Estimates, from a fitted model

compound | ML-estimated Youngs modulus [GPa]
Hf0.52Nb0.48B2: 558
hexagonal Ta0.11Fe0.89 (P63/mmc): 225
KN8: 25.0
NSi2: 190
Hf0.96Ti0.04C0.96: 444
Ba8In4Cu3S5: 52
Lu0.05Sc0.95: 77
Zr0.62Ta0.38C: 480
Bi2Si2O7: 107
Ti0.88Hf0.12N: 452
TaKV: 42.9
MnCu2Se: 68
Nb2.4Mn0.6: 145
TaCoNi: 276
Fe4Sb12Te: 136
TbMoTaTiZrC5: 374
LiCoPS4: 42.7
SrLiNdGe3O9: 111
C3LiNb4: 297
tetragonal Ti2Ir (I4/mmm): 209
YNi3.4Ga1.6: 156
Ta0.45Fe0.55: 277
InC10Cl9: 11.6
Er4Tm6Mg5Ge10: 133
SnH12C4N: 12.9
YAgSi: 148
TiCdNi: 129
Si0.02Ge0.98: 115
NbP2: 280
SnZrS4: 55
AlF7Tb: 95
Ti0.83V0.17C: 468